Compound; Space group; System; Method; Remark; Result
Na6 Pd3 S5 Te1; Cm, #8; (010) slab; ML-r²SCAN; -; surface energy 0.6 J/m²
Mo2C (101) [Pbcn] on a GaP (110) [F-43m] substrate; -; -; ML-r²SCAN+rVV10; this method failed a lab check; work of separation 2.7 J/m²
K3 Ra1 S19 Sb9; P-1, #2; -; ML-r²SCAN, quasi-harmonic to first order; -; mean linear thermal expansion at 300 K by r2SCAN 21 10⁻⁶/K
Cu2SiSe3 (010) [Cc] covered by NbB (010) [Cmcm]; -; -; ML-r²SCAN+rVV10 with HSE06 band edges; this method failed a lab check; electron barrier 0.6 eV
Mn1 Rh1; P4/mmm, #123; (001) slab; ML-r²SCAN; -; work function 4.1 eV
ordered Mg0.5Hg0.5Te0.5Se0.5; P21, #4; -; ML-r²SCAN and r²SCAN+rVV10; -; electronic permittivity 7.1
As1 Cu1 Pt1 Se2; Cmc21, #36; -; ML-r²SCAN+rVV10; -; mean linear thermal expansion at 300 K 9 ppm/K
Al7 O13 Pb1 Tl3; R3c, #161; -; ML-r²SCANh; -; predicted band gap 4.3 eV
TiAl (101)/B2O3 (01−11) (trigonal boria type); -; -; ML-r²SCAN+rVV10; this method failed a lab check; work of separation 0.6 J/m²
Ir4 Ni1; I4/m, #87; -; ML-r²SCAN; -; bulk modulus 339 GPa
Ag4 K2 O12 Se3; P2221, #17; -; ML-r²SCAN; -; electron effective mass 0.5 electron masses
Zn0.9375Cd0.0625S0.125Te0.875/In0.125Al0.3125Ga0.5625As heterostructure on a (110) InP substrate; -; -; ML-HSE06 with spin–orbit coupling; this method failed a lab check; electron barrier from the first layer into the second -0.8 eV